Machine-learning estimates, not calculations

We ran estimated HSE06 on the Hf-on-Zr substitution paired with a single Na atom replacing Zr at nearest-neighbour distance in monoclinic ZrO2 (space group P21/c) and found that its energy released by the reaction Hf_Zr(0) + Na_Zr(-1) → Hf_Zr–Na_Zr(-1) is 0.01 eV.

When Al occupying one Ga site immediately neighbouring the N_i defect in β-Ga2O3 (space group C2/m) is calculated with surrogate HSE06, the defect-pair binding energy for Al_Ga(0) + N_i(+2) + h⁺ → Al_Ga–N_i(+3) is 0.03 eV.

When the F-on-N substitution as a nearest neighbour of Cl on the N sublattice in orthorhombic Si2N2O is calculated with estimated HSE06 (remark: shallow levels aren't counted), the +4/+2 level relative to the VBM is 1.71 eV.

We ran estimated HSE06 on S on the C sublattice adjacent to one Co atom in place of a host C atom in 4H-SiC (space group P63mc) and found that its energy gain upon Co_C(-1) + S_C(0) → Co_C–S_C(-1) is 0.47 eV.

We ran ML-estimated HSE06 on substitutional Se on the N site immediately neighbouring a single Fe interstitial in wurtzite AlN (remark: shallow levels aren't counted) and found that its energy of the +2/+1 transition above the valence band top is 2.69 eV.

We ran ML-HSE06 on a nearest-neighbor pair of Sn on the Hf site and Cd on the Hf site in o-HfO2 (space group Pca21) and found that its binding energy with the Fermi level at the host's own trapped hole's level is 0.17 eV.

When an interstitial vanadium atom adjacent to a Cd substitutional on Mg in B1 MgO is calculated with estimated HSE06, the binding energy (positive if they attract) (between neutral defects) is 0.66 eV.

When vacancy-mediated Ge_Cd (V_Cd partner), q = 0 in CdTe (zinc-blende) is calculated with surrogate HSE06, the energy barrier for diffusion (excluding formation) is 1.82 eV.

When a lanthanum atom occupying a tin site next to silicon replacing a tin atom in rutile SnO2 is calculated with surrogate HSE06, the binding energy at E_F = the valence band's top is 0.77 eV.

When a Si atom occupying a Ce site next to a F interstitial in cubic CeO2 is calculated with ML-estimated HSE06 (remark: shallow levels aren't counted), the 0/-1 ionization level above the VBM is 1.11 eV.

When the -4 state of Ca(B) diffusing via V(B) in BAs (zinc-blende) is calculated with estimated r2SCAN, the energy barrier for diffusion (excluding formation) is 3.72 eV.

We ran ML-estimated HSE06 on an iron atom at an interstitial site beside arsenic on the silicon site in α-quartz SiO2 (space group P3221) and found that its E_B (neutral) is 2.34 eV.

We ran ML-HSE06 on the nearest-neighbour pair of Ga at an interstitial site and Be at an interstitial site in hexagonal GaN and found that its binding energy with the Fermi level at the valence band's top is -2.05 eV.

When Zn on the In sublattice adjacent to substitutional Ag on the In site in cubic In2O3 is calculated with ML-estimated HSE06, the pair binding energy for a Fermi level at mid-gap is 0.44 eV.

When vacancy-mediated Ta_Zn (V_Zn partner) in the -1 charge state in ZnTe (zinc-blende) is calculated with ML-predicted r2SCAN, the migration barrier is 1.53 eV.

We ran surrogate HSE06 on a complex of a boron atom occupying a silicon site and nitrogen on the germanium site in SiGe, ordered as zinc blende (the real alloy is random) (remark: shallow levels aren't counted) and found that its (0/-1) level measured from the valence band maximum is 0.75 eV.

We ran ML-estimated HSE06 on the Mn_In substitutional defect and Hf occupying one In site on neighbouring sites in zinc-blende InP (space group F-43m) and found that its energy lowering upon pairing, Hf_In(+1) + Mn_In(0) → Hf_In–Mn_In(+1) is 0.11 eV.

We ran ML-HSE06 on substitutional Sb on the Ge site adjacent to Ta on the Ge sublattice in rutile GeO2 and found that its charge-conserving binding energy for Sb_Ge(+1) + Ta_Ge(+1) + 2 e⁻ → Sb_Ge–Ta_Ge(0) is -0.22 eV.

We ran ML-predicted HSE06 on Al on La's site next to interstitial K in hexagonal La2O3 (space group P-3m1) and found that its energy lowering upon pairing, Al_La(0) + K_i(+1) → Al_La–K_i(+1) is 0.52 eV.

When the As_O-O_i pair in bixbyite Y2O3 is calculated with estimated HSE06, the fixed-charge binding energy (q = +2) is 3.97 eV.

We ran surrogate HSE06 on substitutional Fe on the B site and the Mn_B substitutional defect side by side in bulk hexagonal BN and found that its association energy for Fe_B(+1) + Mn_B(+1) → Fe_B–Mn_B(+2) is 0.58 eV.

We ran ML-estimated HSE06 on the nearest-neighbour configuration of Zn at a site normally held by O and one Ti atom in place of a host In atom in crystalline InGaZnO4, with Ga and Zn ordered in rows and found that its reaction energy gain for Ti_In(+1) + Zn_O(-1) → Ti_In–Zn_O(0) is 1.05 eV.

We ran ML-HSE on substitutional potassium on the calcium site complexed with interstitial vanadium in cubic CaF₂ (remark: shallow levels aren't counted) and found that its (1−/2−) defect level above the top of the valence band is 9.12 eV.

When the nearest-neighbour configuration of In on the Ga sublattice and a single Mn atom replacing Ga in zinc-blende GaAs (space group F-43m) is calculated with ML-estimated HSE06, the stabilization energy of the pair in In_Ga(0) + Mn_Ga(+1) → In_Ga–Mn_Ga(+1) is 0.06 eV.